Estimated by a model fitted to DFT

Task: estimate the ML-predicted r²SCAN+rVV10 result for α-Pt2Si(100)/tetragonal Tb2O2Te(103) (remark: this method failed a lab check: work of separation).
Answer: interface separation energy 1.42 J/m^2

Q: What does ML-predicted r²SCAN+rVV10 give for 413 MAX phase AlTi4N3(0001)/hexagonal Mo2GaC(0001)?
A: The interface separation energy is 6.2 J/m^2.

Task: estimate the ML-predicted r²SCAN+rVV10 result for hexagonal Tb(10-11)/trigonal Li2CeP2(0001) (remark: this method failed a lab check: work of separation).
Answer: interface separation energy 1.71 J/m^2

Task: estimate the ML-predicted r²SCAN+rVV10 result for rhombohedral MoS2(0001)/rhombohedral CaGa2As2(10-14).
Answer: interface separation energy 0.42 J/m^2

Task: estimate the ML-predicted r²SCAN+rVV10 result for Ta-terminated Ta2N(10−11) with a Ru(0001) overlayer (remark: this method has passed no lab check, and failed one on pairs that react).
Answer: work of interfacial separation per unit area 5.41 J/m^2

Task: estimate the ML-predicted r²SCAN+rVV10 result for LaInO3(010) with a Mo(110) overlayer (remark: this method failed a lab check: a work of adhesion's change between two substrates).
Answer: work of interfacial separation per unit area 2.87 J/m^2

Task: estimate the ML-predicted r²SCAN+rVV10 result for TiSi2(010) [Cmcm]/hexagonal WB2(0001).
Answer: interface separation energy 5.29 J/m^2

Q: What does ML-predicted r²SCAN+rVV10 give for P-4m2 AlInAs2(001) [zincblende (100)] on P4/n SrBr2(001)?
A: The interface separation energy is 0.34 J/m^2.

Q: What does ML-predicted r²SCAN+rVV10 give for hexagonal PtSn(10-10)/orthorhombic CrB(111)?
A: The interface separation energy is 1.88 J/m^2.

Task: estimate the ML-predicted r²SCAN+rVV10 result for I4/mcm W5Si3(100) on P213 PtAl(100).
Answer: interface separation energy 3.11 J/m^2

Q: What does ML-predicted r²SCAN+rVV10 give for Mo2N(101) with an Al3Sc(111) overlayer (remark: this method has passed no lab check, and failed one on pairs that react)?
A: The work of interfacial separation per unit area is 3.22 J/m^2.

Task: estimate the ML-predicted r²SCAN+rVV10 result for hexagonal Hf5Si3(0001)/bcc Mo(111).
Answer: interface separation energy 5.28 J/m^2

Q: What does ML-predicted r²SCAN+rVV10 give for orthorhombic RuB2(100)/TiSi2(001) [Fddd]?
A: The interface separation energy is 3.76 J/m^2.

Q: What does ML-predicted r²SCAN+rVV10 give for hexagonal ScAl3C3(0001)/palmierite-type Ba3V2O8(0001)?
A: The interface separation energy is 1.62 J/m^2.

Task: estimate the ML-predicted r²SCAN+rVV10 result for Pm-3m TmAu(111) on P63/mmc Nb4AlC3(0001).
Answer: interface separation energy 3.2 J/m^2

Q: What does ML-predicted r²SCAN+rVV10 give for marcasite-type NiSb2(010)/rhombohedral InF3(01-12) (remark: this method failed a lab check: work of separation)?
A: The interface separation energy is 0.69 J/m^2.

Task: estimate the ML-predicted r²SCAN+rVV10 result for trigonal PtSe2(0001)/delafossite PtCoO2(01-12).
Answer: interface separation energy 1 J/m^2

Task: estimate the ML-predicted r²SCAN+rVV10 result for chalcopyrite CaGeN2(110)/hexagonal CdSe(11-20).
Answer: interface separation energy 0.89 J/m^2

Task: estimate the ML-predicted r²SCAN+rVV10 result for Ir(001) on LaScO3(010) (orthorhombic perovskite structure) (remark: this method failed a lab check: a work of adhesion's change between two substrates).
Answer: work of interfacial separation per unit area 1.61 J/m^2

Task: estimate the ML-predicted r²SCAN+rVV10 result for Sr(111) on MoC(10−10) (tungsten carbide structure) (remark: this method has passed no lab check, and failed one on pairs that react).
Answer: work of interfacial separation per unit area 2.47 J/m^2

Q: What does ML-predicted r²SCAN+rVV10 give for I4/mmm Gd2BiO2(001) on Pm-3m Fe4N(100)?
A: The interface separation energy is 3.18 J/m^2.

Q: What does ML-predicted r²SCAN+rVV10 give for trigonal BaMg2P2(0001)/orthorhombic SrCaSi(100)?
A: The interface separation energy is 1.07 J/m^2.

Task: estimate the ML-predicted r²SCAN+rVV10 result for hexagonal C(0001)/cubic LaPd3(111).
Answer: interface separation energy 0.77 J/m^2

Task: estimate the ML-predicted r²SCAN+rVV10 result for bcc K(100)/rhombohedral Bi(0001).
Answer: interface separation energy 0.58 J/m^2

Q: What does ML-predicted r²SCAN+rVV10 give for cubic RuAl(110)/orthorhombic Fe3C(110)?
A: The interface separation energy is 3.91 J/m^2.

Task: estimate the ML-predicted r²SCAN+rVV10 result for F-43m ScAuSn(100) on F-43m BP(100).
Answer: interface separation energy 2.07 J/m^2

Q: What does ML-predicted r²SCAN+rVV10 give for P63/mmc Cd(10-10) on Fddd TiSi2(111)?
A: The interface separation energy is 1.29 J/m^2.

Task: estimate the ML-predicted r²SCAN+rVV10 result for FeB-type ZrGe(001)/bcc V(110).
Answer: interface separation energy 3.53 J/m^2

Q: What does ML-predicted r²SCAN+rVV10 give for cubic Cu3Au(110)/rhombohedral BaTiF6(10-10) (remark: this method failed a lab check: work of separation)?
A: The interface separation energy is 0.39 J/m^2.

Q: What does ML-predicted r²SCAN+rVV10 give for Cmcm TaB(111) on Cmcm ZrSi2(001)?
A: The interface separation energy is 3.74 J/m^2.

Task: estimate the ML-predicted r²SCAN+rVV10 result for L12 NbRh3(110)/tetragonal AlGaAs2(001) [zincblende (100)] (remark: this method failed a lab check: work of separation).
Answer: interface separation energy 3.16 J/m^2

Task: estimate the ML-predicted r²SCAN+rVV10 result for cubic ZrRu(110)/cubic ZrMo2(111).
Answer: interface separation energy 4.76 J/m^2